Estimates, from a fitted model

For each compound: ML-estimated shear modulus [gigapascals]; ML-estimated highest optical phonon frequency [cm-1]
Ge0.92Si0.08O2 37.1 1000
Ba2Gd6Nd4O21Ru2 67 710
Nd2TeCu0.16S1.84 31.4 290
SmGdV2S8 23.1 460
Mg3Al2(GeO4)3 85 910
Ti3Si0.54Ge0.46C2 134 680
TlSe4As 10.0 300
SrIn 15.9 120
Ba(CuGe)2 37.5 210